Estimates from a network trained on simulations for materials that may not exist

triclinic HgSnHfSrO6 in P-1 by ML-DFT (r2SCAN) => electron polaron mass 0.6 m_e
triclinic Al2La2CaO7 in P-1 by ML-DFT (r2SCAN) => electron polaron mass 1.9 m_e
monoclinic In2Ca2Se5 in C2/c by ML-DFT (r2SCAN) => electron polaron mass 0.22 m_e
MgAgPO4 in Cmcm by ML-DFT (r2SCAN) => electron polaron mass 0.7 m_e
rhombohedral GaYO3 in R-3c by ML-DFT (r2SCAN) => electron polaron mass 0.6 m_e
Ca3TiS5 in I4/mcm by ML-r2SCAN+rVV10 and r2SCAN => electron polaron mass 3.6 m_e
AgDyS2 in R-3m by ML-DFT (r2SCAN) => electron polaron mass 0.9 m_e
orthorhombic ZnBaSrAs2 in Cmc2_1 by ML-r2SCAN+rVV10 and r2SCAN => electron polaron mass 0.18 m_e
PtGe2O6 in C2/c by ML-DFT (r2SCAN) => electron polaron mass 2.0 m_e
rhombohedral CuH10C10P2O2Cl in R-3m by ML-r2SCAN+rVV10 and r2SCAN => electron polaron mass 3.9 m_e
orthorhombic Al2SrTe2Se2 in Cccm by ML-r2SCAN+rVV10 and r2SCAN => electron polaron mass 0.6 m_e
NaZn4P3 in P4/mmm by ML-DFT (r2SCAN) => electron polaron mass 0.33 m_e
triclinic C33H24N4 in P1 by ML-DFT (r2SCAN) => electron polaron mass 6 m_e
monoclinic BiMgLaKSb in Pm by ML-r2SCAN+rVV10 and r2SCAN => electron polaron mass 0.5 m_e
monoclinic YAgCaSe3 in P2_1/m by ML-DFT (r2SCAN) => electron polaron mass 0.7 m_e
Y4In2Te9 in P-3c1 by ML-DFT (r2SCAN) => electron polaron mass 0.5 m_e